Estimates from a network trained on simulations for known or invented materials (not simulated directly):

[ML-HSE06+SOC] In0.625Al0.375As0.25P0.75/In0.5Al0.5P on In0.375Al0.625As(001) (remark: this method failed a lab check): valence-band offset (first layer minus the second layer) = 0.1 eV
[ML-r²SCAN with HSE06 band edges] SrBi2HfO6 (R3), Cr on Hf's site (remark: further charges may be stable): (+/0) thermodynamic transition level above the valence band edge = 1.4 eV